1. Ca2Nb2Te7 (space group P2_1), (103) surface, from the bulk band edges: ML-HSE06 CBM depth below vacuum 4.37 eV
2. BaCu2O3 (space group Cmmm), (101) surface, from the bulk band edges: ML-HSE06 CBM depth below vacuum 2.42 eV
3. BaBiAlS4 (space group P2_1/m), (102) surface, from the bulk band edges: ML-HSE06 CBM depth below vacuum 3.03 eV
4. AuAlTeSe (space group I212121), (011) surface, from the bulk band edges: ML-r²SCAN CBM depth below vacuum 4.37 eV
5. potassium amide (KNH2) (space group Fddd), (111) surface, from the bulk band edges: ML-HSE06 CBM depth below vacuum 0.74 eV
6. Ce3BeCrS7 (space group P63), (10-10) surface, from the bulk band edges: ML-r²SCAN CBM depth below vacuum 3.89 eV
7. ScAlSb2 (space group R3m), (12-32) surface, from the bulk band edges: ML-HSE06 CBM depth below vacuum 3.77 eV
8. SrGaB3O7 (space group Cmme), (010) surface, from the bulk band edges: ML-HSE06 CBM depth below vacuum 0.74 eV
9. Zn2SnSiAs4 (space group I-4), (110) surface, from the bulk band edges: ML-HSE06 CBM depth below vacuum 3.99 eV
10. La2BiBO6 (space group R-3), (10-14) surface, from the bulk band edges: ML-r²SCAN+U CBM depth below vacuum 2.00 eV
11. Ba4YCo3O12 (space group Cm), (010) surface, from the bulk band edges: ML-r²SCAN CBM depth below vacuum 3.39 eV
12. SrSiN2 (space group R-3m), (11-20) surface, from the bulk band edges: ML-r²SCAN CBM depth below vacuum 0.23 eV